Q: What does ML-r²SCAN+D4 give for orthorhombic Y$_6$MnZn$_3$S$_{14}$ (010) (Ama2)?
A: The ionization energy is 5.68 eV.

Task: estimate the ML-r2SCAN result for orthorhombic PdZnIn (Pmmm).
Answer: bulk modulus 108 GPa

Task: estimate the ML-PBEsol result for a neutral O vacancy in Ba2TiSnO6 (Fm-3m) (O-rich).
Answer: formation energy 4.48 eV

Task: estimate the ML-r2SCAN result for trigonal NdGeSbO$_6$ (P312) (temperature: 300).
Answer: mean lattice thermal conductivity with one isotope of each element at 300 K by the Boltzmann equation in r2SCAN 10.7 W/(m K)

Task: estimate the ML-r2SCAN result for amorphous Fe75Zr14Si11 (remark: a learned potential made the glass).
Answer: formation energy -0.04 eV/atom

Task: estimate the ML-r²SCAN with HSE06 band edges result for PtSn2 on AlN(0001) (remark: this method failed a lab check).
Answer: electron barrier 2.57 eV

Task: estimate the ML-r2SCAN result for a neutral Ta vacancy in TaNb3N2 (C2) (Ta-rich).
Answer: formation energy 3.39 eV

Task: estimate the ML-r²SCAN+rVV10 result for the (021) surface of Sr3P2 (C2/c).
Answer: surface energy 0.75 J/m²

Task: estimate the ML-r²SCAN+rVV10 with HSE06 band edges result for monolayer WS2 on Cr(100) (remark: this method failed a lab check).
Answer: electron barrier 0.81 eV

Task: estimate the ML-HSE06 result for substitutional O on the P site in monoclinic Zn$_2$Si$_2$As$_3$P (C2) (remark: further charges may be stable).
Answer: transition level above valence band (+1/0) 1.02 eV

Q: What does ML-r²SCAN+rVV10 give for amorphous silicon boron oxynitride (Si$_{0.81}$B$_{0.19}$O$_{0.145}$N$_{1.173}$) (remark: a learned potential made the glass)?
A: The formation energy is -1.20 eV/atom.

Task: estimate the ML model of a dielectric-dependent hybrid + spin-orbit coupling result for the Sr$_{0.5}$Pb$_{0.5}$SnO$_3$/BaSnO$_3$ interface on a (001) SrZrO$_3$ substrate (remark: this method failed a lab check).
Answer: electron barrier from the first layer into the second -0.88 eV

Q: What does ML-r2SCAN give for amorphous silicon yttrium aluminum oxynitride (Si$_{0.47}$Y$_{0.41}$Al$_{0.12}$O$_{1.136}$N$_{0.399}$) (remark: a learned potential made the glass)?
A: The predicted gap with tail states is 3.62 eV.

Q: What does ML-r2SCAN give for orthorhombic Ca$_7$LaCu$_2$Au$_6$ (Pmm2)?
A: The plasma frequency is 3.53 eV.

Q: What does ML-r²SCAN+rVV10 give for K4UPu3S8 (R-3m)?
A: The bulk modulus is 46.1 GPa.

Q: What does ML-r2SCAN give for crystalline Nb$_3$Mo on a-HfSiO$_4$ (remark: a learned potential made the glass; this method failed a lab check)?
A: The effective work function is 4.12 eV.